Machine-learning estimates, not calculations

## HfSiO4, interstitial P atoms [+3], zircon-type
ML-r2SCAN results
rate-limiting migration barrier: 2.04 eV

## rutile GeO2, complex of the Cr interstitial and the Li-on-Ge substitution at nearest-neighbour separation
surrogate HSE06 results
remark: shallow levels aren't counted
distance of the +2/+1 level below the conduction band: 3.37 eV

## α-Al2O3 (space group R-3c), nearest-neighbour configuration of Ta at a site normally held by Al and the Te_O substitutional defect
ML-HSE06 results
binding energy when E_F lies at mid-gap: 0.69 eV

## diamond cubic Si (space group Fd-3m), complex of Pd at a Si site and interstitial Si
ML-estimated HSE06 results
remark: shallow levels aren't counted
location of ε(0/-1) above the valence band edge: 0.96 eV

## SiC, Fe_C–V_C pair, q = -1, 4H
ML-estimated r2SCAN results
migration barrier: 4.31 eV

## Ni (space group Fm-3m), As on Ni moving with a neighbouring V_Ni, fcc
estimated r2SCAN results
migration enthalpy: 1.2 eV

## wurtzite AlN, sodium replacing an aluminum atom beside magnesium substituting for aluminum
surrogate HSE06 results
remark: shallow levels aren't counted
E(-2/-3) − E_VBM: 2.58 eV

## cubic Y2O3 (space group Ia-3), Sr at a site normally held by Y as a nearest neighbour of an interstitial F atom
surrogate HSE06 results
remark: shallow levels aren't counted
transition level for -1/-2 relative to the VBM: 1.6 eV

## 2H-WS2 (space group P63/mmc), K at a W site beside a C atom occupying a S site
estimated HSE06 results
remark: shallow levels aren't counted
ε(0/-1) above the valence band maximum: 0.56 eV

## monoclinic ZrO2, C at a Zr site next to a N_O substitution
ML-predicted HSE06 results
binding energy (positive if they attract) (C_Zr(+2) + N_O(+5) → C_Zr–N_O(+7)): 2.7 eV

## cubic diamond (C), Te on the C sublattice and the Ni_i defect side by side
estimated HSE06 results
binding energy (positive if they attract) (Te_C(+2) + Ni_i(0) → Te_C–Ni_i(+2)): 0.43 eV

## BN (space group F-43m), C on B's site next to Si on B's site
ML-HSE06 results
charge-conserving binding energy for C_B(-1) + Si_B(-1) → C_B–Si_B(-2): 1.31 eV